1. FeAl2Si2 (space group C2/m), (001) surface: ML-DFT-r2SCAN work function 4.51 eV
2. SiO2–GeO2–B2O3 glass (82.7 mol% SiO2, 12.6 mol% GeO2, 4.7 mol% B2O3): ML-r2SCAN+rVV10 (remark: a learned potential made the glass) density 2.37 g/cm³
3. Al/CdZnTe2 (001) interface: ML-DFT-r2SCAN interface energy 0.75 J/m²
4. tetragonal MgKSi2HO6 (space group #121): ML-QSGW estimated band gap 10.05 eV